ML-r²SCAN gives CaCu(TiO3)2 in P-1, no. 2 an estimated least direct gap slope with log volume of 1.15 eV.